Estimates, from a fitted model

ML-estimated band gap [electron-volts]:
Na2CdSi2S6 = 3.3
Tl0.84Sn0.16In0.8Se2 = 1.7
Rb2MgNb2Se11 = 1.4
Sn0.4CuNiC3.6N4 = 2.6
Ge2.25Sn0.75Sb4 (space group P63/m, no. 176) = 0.18
LiAlCd2S4 = 3.5
Al2GePb0.94In0.06Se6 = 2.0
Ni7W8Cl10O20 = 2.0
Cu2Zn0.72Cd0.28GeS4 = 2.1
ZnGa2O3.77Br0.23 = 4.4
BaRuO2.94S0.06 = 0.27
Cs2TeI5.5Cl0.5 (space group Fm-3m, no. 225) = 1.5
W0.95Nb0.05O3 = 2.7
BiOsSe = 0.29
CaZn2AlN3 = 2.7
RuH2NiO4 = 1.4
Gd3Si5N9O = 4.1
Mg1.1Ni0.9SiO4 = 4.9
BeAg2SnSe4 = 1.6
Ca3MnZnS6 = 2.5
Tm3Al5O12 = 6.6
Be0.1Ba0.9Al2B2O7 = 6.3
K2Hg3Ge2Te1.6S6.4 (space group C2, no. 5) = 2.3
Ag2Al2SeS3 = 3.1